Task: estimate the ML-r2SCAN result for the (10-11) face of rhombohedral Mn9V3SbP3 (space group R3m).
Answer: workfunction 4.01 eV

Q: What does ML-r2SCAN give for the (001) face of orthorhombic Zr2ZnNi9 (space group Pnc2)?
A: The γ_surf is 2.16 J/m².

Task: estimate the ML-r2SCAN result for the (132) face of orthorhombic strontium tin oxide (space group Cmcm).
Answer: γ_surf 1.14 J/m²

Task: estimate the ML-r2SCAN result for tetragonal RaMn2N2 (space group I4/mmm).
Answer: E_f -0.62 eV atom⁻¹

Q: What does ML-r2SCAN+U give for rhombohedral gadolinium ferrite (space group R3c) (absolute temperature 300 K)?
A: The κL (isotopically pure) is 5.8 W m⁻¹ K⁻¹.

Q: What does ML-r2SCAN give for the (110) face of tetragonal ordered Ga0.5Al2.5Co2 (space group P4/m)?
A: The workfunction is 4.50 eV.

Task: estimate the ML model of the study of adsorption in HSE06+D4 (starting from r2SCAN+rVV10's structures) result for the (111) face of tetragonal Bi3SnTe4 (space group P4/mmm).
Answer: ΔE_ads of S (HSE06-D4) -0.05 eV

Q: What does ML-r2SCAN+rVV10 give for melt-quenched amorphous indium tungsten gallium tin oxide (W/(In+W+Ga+Sn) = 0.29, Ga/(In+W+Ga+Sn) = 0.18, Sn/(In+W+Ga+Sn) = 0.1) (remark: a learned potential made the glass)?
A: The dens. is 6.51 g/cm³.